Calculated results with some random noise added

Crystal & Space group & Case & Theory & Remark & E$_{bind}$ for Fermi level at the host's own trapped hole's level (isolated defects minus complex) [eV] \\
\hline
o-hafnium oxide & #29 & N-N pair (N$_\text{O}$–N$_\text{O}$) & approximate HSE06 & N_O–N_O(+4) may not be converged; the host may rearrange around N_O(+7); N_O(+7) may not be converged & -2.84 \\